Properties predicted by machine learning for known or invented materials (not first-principles results).

We ran ML-r2SCAN on the SiO$_2$–Sr$_3$Pt interface (remark: a learned potential made the glass; this method failed a lab check) and found that its WF_eff is 2.85 eV.

We ran ML-r2SCAN on the HfO$_2$–Ga$_3$Ru interface (remark: a learned potential made the glass; this method failed a lab check) and found that its WF_eff is 3.77 eV.

We ran ML-r2SCAN on the Al$_2$O$_3$–AlHf interface (remark: a learned potential made the glass; this method failed a lab check) and found that its WF_eff is 3.73 eV.

When the HfSiO$_4$–crystalline Mo$_3$AlN$_4$ interface, with 4.5 interfacial O atoms per nm² is calculated with ML-r2SCAN (remark: a learned potential made the glass; this method failed a lab check), the WF_eff is 5.16 eV.

We ran ML-r2SCAN on the Al$_2$O$_3$–Mo$_3$Ir interface, with 4.5 interfacial O atoms per nm² (remark: a learned potential made the glass; this method failed a lab check) and found that its WF_eff is 4.71 eV.

We ran ML-r2SCAN on crystalline IrTiC2 on amorphous HfSiO4 with 4.5 O/nm² between them (remark: a learned potential made the glass; this method failed a lab check) and found that its WF_eff is 4.37 eV.

When the Al$_2$O$_3$–Y$_3$Re interface is calculated with ML-r2SCAN (remark: a learned potential made the glass; this method failed a lab check), the WF_eff is 3.36 eV.

When the SiO$_2$–Ni$_3$Cr interface is calculated with ML-r2SCAN (remark: a learned potential made the glass; this method failed a lab check), the WF_eff is 4.34 eV.

When Zn3Ni on amorphous SiO2 is calculated with ML-r2SCAN (remark: a learned potential made the glass; this method failed a lab check), the WF_eff is 3.94 eV.

When the HfO$_2$–BiPt interface, with 4.5 interfacial O atoms per nm² is calculated with ML-r2SCAN (remark: a learned potential made the glass; this method failed a lab check), the WF_eff is 5.20 eV.

We ran ML-r2SCAN on crystalline Ta3ScC4 on amorphous Al2O3 with 7 O/nm² between them (remark: a learned potential made the glass; this method failed a lab check) and found that its WF_eff is 4.19 eV.

We ran ML-r2SCAN on the HfO$_2$–Zr$_3$Ga interface (remark: a learned potential made the glass; this method failed a lab check) and found that its WF_eff is 3.51 eV.